Predictions of a model fitted to DFT (not simulated directly)

Al$_{2}$SeS$_{2}$ (space group I4$_{1}$md, No. 109), for T = 300 K
functional: ML-r2SCAN+rVV10
isotopically pure lattice thermal conductivity: 5 W/m-K

Sr$_{2}$SiMo$_{3}$Pd$_{6}$W$_{3}$ (space group C2, No. 5)
functional: ML-DFT (r2SCAN)
modulus of rigidity: 55 GPa